Ge₀.₄₆₈₇₅Si₀.₅₃₁₂₅–Ge₀.₅₆₂₅Si₀.₄₃₇₅ heterointerface grown on Si(001) by ML-HSE06 with spin–orbit coupling -> estimated first layer's gap 0.79 eV
AlSb–In₀.₁₈₇₅Al₀.₈₁₂₅As₀.₈₁₂₅P₀.₁₈₇₅ heterointerface grown on GaSb(001) by ML-HSE06 with spin–orbit coupling -> estimated first layer's gap 1.47 eV
In₀.₇₅Al₀.₂₅N₀.₅P₀.₅–GaSb₀.₈₇₅As₀.₁₂₅ heterointerface grown on InP(110) by ML-HSE06 with spin–orbit coupling -> estimated first layer's gap 1.53 eV
Mg₀.₈₁₂₅Hg₀.₁₈₇₅S–Mg₀.₇₅Cd₀.₂₅S heterointerface grown on In₀.₀₆₂₅Al₀.₉₃₇₅P(001) by ML-HSE06 with spin–orbit coupling -> estimated first layer's gap 3.04 eV
Ga₀.₆₈₇₅Al₀.₃₁₂₅As–Al₀.₄₃₇₅In₀.₅₆₂₅As heterointerface grown on GaAs₀.₀₆₂₅P₀.₉₃₇₅(001) by ML-HSE06 with spin–orbit coupling -> estimated first layer's gap 1.68 eV
Ga₀.₉₃₇₅In₀.₀₆₂₅As–AlP heterointerface grown on GaAs(001) by ML-HSE06 with spin–orbit coupling -> estimated first layer's gap 1.20 eV
In₀.₁₈₇₅Al₀.₈₁₂₅As₀.₉₃₇₅P₀.₀₆₂₅–Ge₀.₅₆₂₅Si₀.₄₃₇₅ heterointerface grown on GaAs(001) by ML-HSE06 with spin–orbit coupling -> estimated first layer's gap 1.84 eV
AlP₀.₀₆₂₅As₀.₉₃₇₅–In₀.₄₃₇₅Al₀.₁₂₅Ga₀.₄₃₇₅P heterointerface grown on GaAs(001) by ML-HSE06 with spin–orbit coupling -> estimated first layer's gap 1.99 eV
In0.375Ga0.625As0.4375P0.5625/In0.6875Ga0.3125P on GaAs(001) by ML-HSE06 with spin–orbit coupling -> estimated first layer's gap 1.47 eV
Ga₀.₈₇₅In₀.₁₂₅Sb–In₀.₇₅Al₀.₂₅As₀.₉₃₇₅Sb₀.₀₆₂₅ heterointerface grown on InSb(110) by ML-HSE06 with spin–orbit coupling -> estimated first layer's gap 0.096 eV
InSb/In0.6875Ga0.3125Sb on MgTe(001) by ML-HSE06 with spin–orbit coupling -> estimated first layer's gap 0.098 eV
In₀.₁₈₇₅Ga₀.₈₁₂₅As₀.₅₆₂₅P₀.₄₃₇₅–Ga₀.₂₅In₀.₇₅P heterointerface grown on In₀.₇₅Al₀.₂₅P(001) by ML-HSE06 with spin–orbit coupling -> estimated first layer's gap 1.18 eV
In₀.₁₈₇₅Ga₀.₈₁₂₅As₀.₁₂₅Sb₀.₈₇₅–ZnTe₀.₅₆₂₅Se₀.₄₃₇₅ heterointerface grown on InP(001) by ML-HSE06 with spin–orbit coupling -> estimated first layer's gap 0.455 eV
GaAs–Ga₀.₉₃₇₅In₀.₀₆₂₅As heterointerface grown on InP(001) by ML-HSE06 with spin–orbit coupling -> estimated first layer's gap 0.66 eV
Zn₀.₁₈₇₅Cd₀.₅₆₂₅Mg₀.₂₅Te–CdTe heterointerface grown on CdTe(001) by ML-HSE06 with spin–orbit coupling -> estimated first layer's gap 1.66 eV
GaSb₀.₇₅As₀.₂₅–GaSb₀.₉₃₇₅As₀.₀₆₂₅ heterointerface grown on AlSb(001) by ML-HSE06 with spin–orbit coupling -> estimated first layer's gap 0.251 eV
GaAs0.875P0.125/In0.4375Al0.5625As0.375P0.625 on InP(110) by ML-HSE06 with spin–orbit coupling -> estimated first layer's gap 0.542 eV
Ga₀.₁₈₇₅In₀.₈₁₂₅As–GaAs heterointerface grown on InP(001) by ML-HSE06 with spin–orbit coupling -> estimated first layer's gap 0.416 eV
In₀.₆₂₅Al₀.₂₅Ga₀.₁₂₅As–GaP₀.₇₅As₀.₂₅ heterointerface grown on InP(001) by ML-HSE06 with spin–orbit coupling -> estimated first layer's gap 0.95 eV
In0.25Ga0.75As/In0.3125Al0.6875As on GaAs(001) by ML-HSE06 with spin–orbit coupling -> estimated first layer's gap 0.95 eV
Al0.8125Ga0.1875As/AlAs on InP(001) by ML-HSE06 with spin–orbit coupling -> estimated first layer's gap 1.61 eV
Hg₀.₃₇₅Cd₀.₁₂₅Mg₀.₅Te–Al₀.₈₁₂₅Ga₀.₁₈₇₅As₀.₂₅Sb₀.₇₅ heterointerface grown on InAs(001) by ML-HSE06 with spin–orbit coupling -> estimated first layer's gap 1.20 eV
Cd₀.₈₁₂₅Zn₀.₁₈₇₅Se–InP heterointerface grown on InP(001) by ML-HSE06 with spin–orbit coupling -> estimated first layer's gap 1.44 eV
In₀.₇₅Ga₀.₂₅As₀.₂₅P₀.₇₅–GaSb₀.₄₃₇₅P₀.₅₆₂₅ heterointerface grown on GaSb(001) by ML-HSE06 with spin–orbit coupling -> estimated first layer's gap 0.60 eV
Ga₀.₆₂₅In₀.₃₇₅As–MgTe₀.₁₂₅S₀.₈₇₅ heterointerface grown on GaAs(001) by ML-HSE06 with spin–orbit coupling -> estimated first layer's gap 0.81 eV
InP–Hg₀.₃₁₂₅Zn₀.₅₆₂₅Cd₀.₁₂₅S₀.₁₂₅Se₀.₈₇₅ heterointerface grown on InP(110) by ML-HSE06 with spin–orbit coupling -> estimated first layer's gap 1.39 eV
Ga₀.₆₈₇₅Al₀.₃₁₂₅As–GaP₀.₁₂₅As₀.₈₇₅ heterointerface grown on GaAs(001) by ML-HSE06 with spin–orbit coupling -> estimated first layer's gap 1.72 eV
Cd₀.₆₂₅Mg₀.₃₇₅S₀.₄₃₇₅Se₀.₅₆₂₅–MgS heterointerface grown on In₀.₉₃₇₅Ga₀.₀₆₂₅P(110) by ML-HSE06 with spin–orbit coupling -> estimated first layer's gap 2.29 eV
Ga₀.₆₂₅In₀.₃₇₅N–Ga₀.₈₇₅Al₀.₁₂₅N heterointerface grown on AlN(0001) by ML-HSE06 with spin–orbit coupling -> estimated first layer's gap 1.67 eV
GaAs–In₀.₃₇₅Al₀.₃₁₂₅Ga₀.₃₁₂₅As heterointerface grown on GaAs(001) by ML-HSE06 with spin–orbit coupling -> estimated first layer's gap 1.30 eV
Cd₀.₃₇₅Zn₀.₆₂₅Te–InP₀.₁₈₇₅As₀.₈₁₂₅ heterointerface grown on In₀.₇₅Al₀.₂₅As(110) by ML-HSE06 with spin–orbit coupling -> estimated first layer's gap 1.47 eV
Si–Si₀.₇₈₁₂₅Ge₀.₀₉₃₇₅Sn₀.₁₂₅ heterointerface grown on Si₀.₅Ge₀.₅(001) by ML-HSE06 with spin–orbit coupling -> estimated first layer's gap 0.79 eV